{"formula": "tetragonal Ni5GaB", "sg": "P4/mmm, #123", "case": "Vac_{B}^0, B-rich", "xc": "ML-r2SCAN", "defect formation energy [eV]": 1.67}
{"formula": "Y2S2O9", "sg": "C2", "case": "neutral O vacancy, O-rich", "xc": "ML-r2SCAN+rVV10", "defect formation energy [eV]": 2.79}